Output of a DFT surrogate (not first-principles results):

an ML model of a dielectric-dependent hybrid+SOC predicts that the β-Ga$_{2}$O$_{3}$/β-(Al$_{x}$Ga$_{1-x}$)$_{2}$O$_{3}$ (x = 0.75) heterojunction, pseudomorphic on β-Al$_{0.75}$In$_{0.25}$GaO$_{3}$(010) (remark: this method failed a lab check) has a band offset CBM(second layer) − CBM(first layer) of 1.47 eV.
an ML model of a dielectric-dependent hybrid+SOC gives AgNbO3/LaAl0.75Sc0.25O3 on NdScO3(001) (remark: this method failed a lab check) a band offset CBM(second layer) − CBM(first layer) of 2.88 eV.
an ML model of a dielectric-dependent hybrid+SOC predicts that the Ba$_{x}$Pb$_{1-x}$SnO$_{3}$ (x = 0.5)/BaSn$_{x}$Ti$_{1-x}$O$_{3}$ (x = 0.25) heterojunction, pseudomorphic on KTa$_{0.5}$Nb$_{0.5}$O$_{3}$(001) (remark: this method failed a lab check) has a band offset CBM(second layer) − CBM(first layer) of 0.15 eV.
an ML model of a dielectric-dependent hybrid+SOC gives the LaxY1−xScO3 (x = 0.5)–BiAlxSc1−xO3 (x = 0.25) heterointerface, strained to SrTiO3 (001) (remark: this method failed a lab check) a band offset CBM(second layer) − CBM(first layer) of -2.02 eV.
an ML model of a dielectric-dependent hybrid+SOC gives the β-(In$_{x}$Ga$_{1-x}$)$_{2}$O$_{3}$ (x = 0.25)/β-Ga$_{2}$O$_{3}$ heterojunction, pseudomorphic on β-Al$_{0.25}$Ga$_{1.75}$O$_{3}$(010) (remark: this method failed a lab check) a band offset CBM(second layer) − CBM(first layer) of 0.53 eV.
an ML model of a dielectric-dependent hybrid+SOC gives β-Al0.25Ga1.75O3/β-Ga2O3 on β-Al0.75Ga1.25O3(001) (remark: this method failed a lab check) a band offset CBM(second layer) − CBM(first layer) of -0.20 eV.
an ML model of a dielectric-dependent hybrid+SOC gives SrZr0.25Hf0.75O3/Ba0.5Pb0.5Hf0.75Sn0.25O3 on LaScO3(001) (remark: this method failed a lab check) a band offset CBM(second layer) − CBM(first layer) of -1.11 eV.
an ML model of a dielectric-dependent hybrid+SOC gives the β-(Al$_{x}$Ga$_{1-x}$)$_{2}$O$_{3}$ (x = 0.625)/β-Al$_{1.25}$In$_{0.25}$Ga$_{0.5}$O$_{3}$ heterojunction, pseudomorphic on β-Ga$_{2}$O$_{3}$($\bar{2}$01) (remark: this method failed a lab check) a band offset CBM(second layer) − CBM(first layer) of -0.24 eV.
an ML model of a dielectric-dependent hybrid+SOC gives the Y$_{x}$Bi$_{1-x}$InO$_{3}$ (x = 0.5)/YInO$_{3}$ heterojunction, pseudomorphic on Sr$_{0.5}$Ca$_{0.5}$Zr$_{0.75}$Ti$_{0.25}$O$_{3}$(001) (remark: this method failed a lab check) a band offset CBM(second layer) − CBM(first layer) of -0.02 eV.
an ML model of a dielectric-dependent hybrid+SOC predicts that β-Al0.25In0.25Ga1.5O3/β-Al0.75Ga1.25O3 on β-Al0.5In0.25Ga1.25O3(010) (remark: this method failed a lab check) has a band offset CBM(second layer) − CBM(first layer) of 0.75 eV.
an ML model of a dielectric-dependent hybrid+SOC gives the KNbO$_{3}$/BaHf$_{x}$Ti$_{1-x}$O$_{3}$ (x = 0.75) heterojunction, pseudomorphic on BaSnO$_{3}$(001) (remark: this method failed a lab check) a band offset CBM(second layer) − CBM(first layer) of 1.34 eV.
an ML model of a dielectric-dependent hybrid+SOC gives the SrHfO$_{3}$/Ba$_{x}$Sr$_{1-x}$HfO$_{3}$ (x = 0.5) heterojunction, pseudomorphic on AgTaO$_{3}$(001) (remark: this method failed a lab check) a band offset CBM(second layer) − CBM(first layer) of -0.38 eV.